Estimated by a model fitted to DFT

According to ML-estimated HSE06, one Na atom in place of a host Zr atom directly beside Be occupying one Zr site in monoclinic ZrO2 has a binding energy when E_F lies at the conduction band's bottom of -0.6 eV.
According to surrogate HSE06, the As_O-H_i complex in monoclinic HfO2 in P21/c has a binding energy, neutral complex from neutral partners of 4.01 eV.
At the ML-predicted HSE06 level, the first-neighbour pair formed by Sb substituting for Ga and the C-on-Ga substitution in β-Ga2O3 shows a binding energy (positive if they attract) (C_Ga(+1) + Sb_Ga(0) → C_Ga–Sb_Ga(+1)) of 0.96 eV.
At the surrogate HSE06 level, the Ge_Al-Se_O pair in alpha-Al2O3 shows a binding energy of the complex formed via Ge_Al(+1) + Se_O(+1) → Ge_Al–Se_O(+2) of -0.17 eV.
According to ML-estimated HSE06, a complex of fluorine on the nitrogen site and interstitial cobalt in wurtzite GaN has a binding energy (positive if they attract) (between neutral defects) of 0.84 eV.
At the ML-HSE06 level, an indium atom occupying a silicon site beside gallium replacing a silicon atom in 4H-SiC shows a pair binding energy (Ga_Si(-1) + In_Si(0) → Ga_Si–In_Si(-1)) of 0.13 eV.